Approximate values from a learned model for real and hypothetical materials (not calculations):

- tetragonal Cu2ZnGeSe4 (001) covered by cubic K2S (110): ML-r2SCAN+rVV10 with HSE06 band edges barrier height for holes going from the film to the substrate -1.08 eV
- amorphous nickel-hafnium-boron (72 at.% Ni, 14 at.% Hf and 14 at.% B): ML-r²SCAN (remark: a learned potential made the glass) ΔE_form -0.25 eV/atom
- triclinic Fe4O3(TaO4)2 (P-1), at 300 K: ML-r2SCAN+U lattice thermal conductivity κl in the absence of isotopic disorder 3.8 W/m·K
- orthorhombic HfVN2 (Imm2), (110)-oriented surface: ML-r²SCAN E_vac − EF 2.73 eV
- tetragonal K2BeSnS4 (I-42m): ML-DD-RSH-CAM with spin-orbit coupling predicted band gap 4.39 eV
- orthorhombic YScO3 (Pnma): ML-r²SCAN mh 1.87 m_e
- orthorhombic Mn2SiSe5 (C2221): ML-r2SCAN+rVV10 predicted band gap 0.00 eV
- interface of InAs0.625Sb0.375 with Hg0.125Mg0.875Se (substrate: GaAs(001)): ML-HSE06+SOC (remark: this method failed a lab check) barrier height for electrons going from the first layer to the second layer 0.57 eV
- hexagonal Zr9Zn4O3 (P63/mmc): ML-r²SCAN predicted band gap 0.00 eV
- In3Ag5Sb2S8 (Pc): ML-r2SCAN+rVV10 isotopically pure average lattice thermal conductivity at 300 K (r2SCAN, BTE) 0.38 W/m·K
- monoclinic Tl2LaP2S7 (C2/m), Pb-for-Tl substitution, in the growth that favours it most: ML-r2SCAN with HSE06 band edges (remark: further charges may be stable) midgap formation energy 0.44 eV
- monoclinic Ho5Te2O12 (C2), migration of the Ho interstitial, ion charge: 3, path: the easiest: ML-r2SCAN+U on a learned potential's paths diffusion energy barrier 2.00 eV
- monoclinic Li8Al3In3Cu6Sb2Te13 (P21/c): ML-r²SCAN shear modulus 21.2 GPa
- interface of In0.5625Al0.4375As0.5625P0.4375 with In0.25Al0.75As (substrate: InP(001)): ML-HSE06+SOC (remark: this method failed a lab check) barrier height for electrons going from the first layer to the second layer 0.19 eV
- a-HfO2 with an InTa overlayer, with 4.5 O/nm² at the interface: ML-r²SCAN (remark: a learned potential made the glass) unrelaxed W_sep 2.31 J/m²
- TiSi2 (111) (Fddd) with a hexagonal YGa2 (0001) overlayer: ML-r2SCAN+rVV10 (remark: this method failed a lab check) W_sep 2.72 J/m²
- cubic Sc3AlP4 (P-43m): ML-r2SCAN+rVV10 incompressibility 75 GPa
- monoclinic NpZnPtCl6F5 (P2): ML-HSE06 ε_inf 3.15
- Th2SBr2 (R-3m): ML-r2SCAN+D4 ΔEf -1.83 eV/atom
- Ag6Cr10O33 (P-1), interstitial Ag: ML-HSE06 (remark: further charges may be stable) (+/0) donor level above the valence band 1.82 eV
- MnTe16S7O56 (Pm): ML-r2SCAN+rVV10 ΔEf -1.17 eV/atom
- VNi2Ga on InGaAs2 (110): ML-r²SCAN interface energy E_int 0.73 J/m²
- Au(001) on Ti-ended Ti2AlN(0001) (211 MAX structure): ML-r2SCAN+rVV10 (remark: this method failed a lab check) W_sep 4.58 J/m²
- rhombohedral ordered CdSe0.25S0.75 (R3m), In-for-Cd substitution: ML-HSE06 (remark: further charges may be stable) (+/0) donor level above the valence band 1.70 eV